These calculated values have been blurred a little, so none is exact.

The (-1/-2) CTL above the VBM for the Al-N pair (AlGe–NO) in rutile GeO<sub>2</sub>, according to approximate PBE0, is 3.3 eV.
For the metastable (-1/-2) CTL above the VBM of the C-N pair (CO–NO) in monoclinic HfO<sub>2</sub> (P2<sub>1</sub>/c) (remark: a level of C_O–N_O may be missing), approximate HSE06 yields about 3.6 eV.
With approximate HSE06 with spin–orbit coupling, the valence band discontinuity ΔE<sub>v</sub> (positive if higher in Si<sub>0.59375</sub>Ge<sub>0.40625</sub>) for the interface of Ge<sub>0.40625</sub>Si<sub>0.59375</sub> with Sn<sub>0.0625</sub>Si<sub>0.9375</sub>, coherently strained to (001)-oriented Si<sub>0.71875</sub>Ge<sub>0.28125</sub> is 0.2 eV.
Within approximate HSE06, the (+2/0) CTL above the VBM for the Ge-Hf pair (GeY–HfY) in cubic Y<sub>2</sub>O<sub>3</sub> comes to 3.53 eV.
The short answer is that the approximate r2SCAN Arrhenius activation energy for diffusion for diffusion of the Zn<sub>Co</sub>-Vac<sub>Co</sub> complex in hcp Co is 2.64 eV.
Approximate HSE06 predicts the (-1/-2) CTL below the CBM for the B-vacancy pair (BGe–VSi) in zinc-blende SiGe (ordered alloy phase) to be -0.3 eV.
